{"formula": "La6Sn2N", "sg": "Fm-3m", "xc": "ML-r2SCAN meta-GGA", "formation energy [eV/atom]": -0.9}
{"formula": "Ti5Ir4Al", "sg": "P4/mmm", "case": "(105) surface", "xc": "ML-r2SCAN meta-GGA", "work function [eV]": 4.4}
{"formula": "HgSr4Te5", "sg": "P2_1", "case": "(102) surface", "xc": "ML-r2SCAN+rVV10", "surface energy [J/m2]": 0.4}
{"formula": "Sc3AsSe6", "sg": "P6_3/mcm", "xc": "ML-r2SCAN+rVV10", "electron effective mass [m_e]": 0.6}
{"formula": "Sr3YFeN4", "sg": "P2_1", "xc": "ML-r2SCAN meta-GGA", "formation energy [eV/atom]": -0.9}
{"formula": "YAlO3/AgTaO3 heterostructure, coherently strained to (001)-oriented Y0.5Bi0.5ScO3", "xc": "an ML model of a dielectric-dependent hybrid + spin-orbit coupling", "remark": "this method failed a lab check", "electron barrier from the first layer into the second [eV]": -2.7}
{"formula": "Y3Fe6Si2", "sg": "Im-3m", "xc": "ML-r2SCAN meta-GGA", "formation energy [eV/atom]": -0.2}
{"formula": "ScNiGa2 on N-terminated diamond(001)", "xc": "ML-r2SCAN with HSE06 band edges", "remark": "this method failed a lab check", "electron barrier [eV]": 3.4}
{"formula": "CaSO4(010) [Cmcm]/InGaSb2(001) [P-4m2] [zincblende (100)] stack", "xc": "ML-r2SCAN+rVV10 with HSE06 band edges", "valence offset (film less substrate) [eV]": -4.9}
{"formula": "Ru(I) alloy at 750 K", "xc": "ML-r2SCAN meta-GGA", "free energy of segregation to grain boundaries [eV]": -1.4}
{"formula": "1L antimonene in contact with CoSi2(110)", "xc": "ML-r2SCAN+rVV10 with HSE06 band edges", "remark": "this method failed a lab check", "electron barrier [eV]": 0.8}
{"formula": "Al(Te) alloy at 550 K", "xc": "ML-r2SCAN meta-GGA", "free energy of segregation to grain boundaries [eV]": -1.1}